VGe2 on 6H-SiC(000-1) / ML-r2SCAN / interface energy: 2.05 J/m²
trigonal SrMg₂As₂(0001) covered by trigonal SiO₂(101̄0) / ML-r2SCAN+rVV10 (remark: this method failed a lab check) / work of separation: 2.14 J/m²